Estimates for ideal, clean interfaces

Task: estimate the ML-predicted r²SCAN+rVV10 result for orthorhombic CuTe(001)/cubic CoGa(110).
Answer: work of separation 1.12 J/m2

Task: estimate the ML-predicted r²SCAN+rVV10 result for cubic YPd3(100)/cubic ZnSe(100) (remark: this method failed a lab check: work of separation).
Answer: work of separation 1.66 J/m2

Q: What does ML-predicted r²SCAN+rVV10 give for Pm-3m TiIr3(110) on Fm-3m PbTe(100) (remark: this method failed a lab check: work of separation)?
A: The work of separation is 2.53 J/m2.

Task: estimate the ML-predicted r²SCAN+rVV10 result for Pnma SrCO3(101) on Fd-3m C(110).
Answer: work of separation 0.65 J/m2